Predictions of a model fitted to DFT for possibly hypothetical materials

With ML-r2SCAN meta-GGA, we obtain for CaGaAlO4 (No. 68) (remark: without LO-TO splitting) a top optical phonon of 851 cm-1.
With ML-r²SCAN+U, we obtain for the Mn3Ga2Si3O12 garnet(110) surface an ionization energy of 5.34 eV.